Approximate values from a learned model for real and hypothetical materials (not first-principles results)

ML-HSE06 gives a (01-15) slab of Ca₂O₈SrV₂ [R-3] (from the bulk band edges) an ionization potential of 8.2 eV.

ML-r2SCAN gives a ScP contact to 6H-SiC(0001) an interface energy of 2.0 J/m².